Surrogate-model predictions

A W–Br defect pair (W_Hf–Br_O) in ferroelectric orthorhombic HfO2 was studied in ML-estimated hybrid DFT (HSE06) (remark: shallow levels aren't counted), where its (3+/2+) defect level above the top of the valence band equals 2.8 eV.